ML estimates:

Formula, Symmetry, Theory, Plasma frequency ωp [eV]
GaFe3Ru3P4, #187, ML-r²SCAN, 1.84
YbGa2Se4, #66, ML-r²SCAN+rVV10, 0.74
Sc3Al, #123, ML-r²SCAN, 2.99
Ta14Al22Cu11Pt4, #70, ML-r²SCAN, 2.21
Sc3AgGa3, #12, ML-r²SCAN, 2.49
TaNb2Ru5V2, #127, ML-r²SCAN, 3.17
Au2NiAl, Fm-3m, ML-r²SCAN, 7.22
LaY3Al8C8, #36, ML-r²SCAN, 2.64
V4AuFeN2, P-6m2, ML-r²SCAN, 2.68
CaMgSb2Ga, I-4m2, ML-r²SCAN, 3.68
Ca3PdZn3, #44, ML-r²SCAN, 4.37
Sc3Te, #11, ML-r²SCAN, 1.73
SrMg5Zn5Cu, #223, ML-r²SCAN, 4.31
Li4Zn3Fe2AgSn4, P-6m2, ML-r²SCAN, 2.88
Cu2NiSi, P21/m, ML-r²SCAN, 5.93
BiMnSnO6, P42nm, ML-r²SCAN, 1.19